Neural-network predictions for known or invented materials:

ML-DFT-r2SCAN predicts that the W host with Nb solute at T = 550 K has a grain boundary segregation free energy of -0.34 eV.

ML-r2SCAN+rVV10 predicts that h-BN monolayer/Ta (111) has a rigid work of separation of 0.54 J/m^2.

an ML model of the study of adsorption in HSE06+D4 (starting from r2SCAN's structures) predicts that monoclinic SrPd3Ag2(100) surface (C2/m) has a H adsorption energy (HSE06+D4) of -0.73 eV.

ML-r2SCAN+rVV10 predicts that melt-quenched amorphous SiAlBON (18 at.% Si, 13.7 at.% Al, 7.4 at.% B, 47.5 at.% O and 13.4 at.% N) (remark: a learned potential made the glass) has a density of 2.58 g/cc.

ML-DFT-r2SCAN predicts that rhombohedral TlY3O6 (R-3) has a mean κ_lat at 300 K with no phonon–isotope scattering (r2SCAN phonon BTE) of 7.2 W/mK.

ML-r2SCAN+rVV10 gives monoclinic LaY4ScSe3S6(11-1) surface (C2/c) an ionization energy of 5.96 eV.

ML-DD-RSH-CAM with spin-orbit coupling predicts that monoclinic LiCa2LaMg2S6 (C2/m) has a predicted Eg of 3.69 eV.

ML-r2SCAN with hybrid band edges predicts that the Y2Zr2O7/Si heterojunction (remark: a learned potential made the glass; this method failed a lab check) has an electron barrier from the semiconductor into the insulator of 1.48 eV.